Output of a DFT surrogate (not calculations):

(111)-oriented Bi7Ni8WY8 surface (F-43m)
functional: ML-r2SCAN
surface energy: 1.22 J/m2

(11-20)-oriented N4SiSrW surface (P63)
functional: ML-r2SCAN
surface energy: 1.53 J/m2